Values estimated by a neural network for materials that may not exist (not first-principles results)

ML-hybrid DFT (HSE06) predicts that triclinic C$_{12}$ClLi$_{16}$V$_2$ [#2] has an estimated VBM–CBM gap of 0.00 eV.
ML-hybrid DFT (HSE06) gives the $\mathrm{Zn_{Sb}}$ defect in cubic AuCa$_2$Sb [#225] (remark: further charges may be stable) an acceptor ionization energy (-/0) of 0.00 eV.
ML-DFT (r2SCAN) gives the $\mathrm{V_{Ca}}^{×}$ defect in cubic Ca$_2$Sn [#225] (Ca-rich conditions) a formation energy of 2.52 eV.
ML-hybrid DFT (HSE06) gives P on Se's site in RbBSe3 [P21/c] (remark: further charges may be stable) an acceptor ionization energy (-/0) of 0.91 eV.